Estimates, from a fitted model

For each compound: ML-estimated volume per atom [Å³ per atom]; ML-estimated θ_D [K]; ML-estimated melting point [K]
Ni3CrF9 | 11.31 460 1387
HS2Br2NO4 | 17.51 180 344
KSnBiS4 | 27.1 190 948
LiYS2 | 20.5 350 1798
K2GeH2O4 | 14.04 310 872
B8H8Cl2CoO2S2 (C2/c) | 12.42 300 572
Se0.9O0.1 | 26.6 150 445
PdTl2Cl6 | 26.5 140 581
YH7C2SeO8 | 10.13 330 621
ordered FeSe1.5Te4.5 (P6_3/m) | 27.7 170 769
KHCN5 (P2_1/c) | 13.13 300 588
Ba2.85Ca0.15WN3H | 19.79 220 1336
AsRh2 | 14.65 330 1699
CrSeTe0.99S0.01 (P-3m1) | 22.2 220 1267
Ge6PH4WO5 | 14.74 280 794
CeCuRbS3 | 25.2 230 1295
Y3Ge2Cl5O6 | 18.97 310 1294
NaGeAuS3 | 23.2 180 858
Sm2Si2.5Al0.5O0.94N6.06 | 12.45 560 1958
Mg4Ni7Si6Y4 | 16.26 400 1539
AuO3 | 13.67 220 601
AuIn4 | 24.4 140 491
KEuSnS4 | 26.8 190 1122
Bi2ZnCa | 27.6 170 962
La7Sb12Pd17 | 21.3 210 1525
Ca0.4Sr0.6H12Br2O6 | 11.33 290 564
CdMgK16Cl4O8 | 23.9 270 1000
Nd2Y2MnGe6O20 | 13.15 440 1702
Sr3P2 (strontium phosphide) (I4_1/acd) | 30.6 260 1752
Cs9Mg6C8Br5O24 | 19.67 240 1024
LuAsPt | 19.37 240 1956
CsTaH6 | 14.05 190 615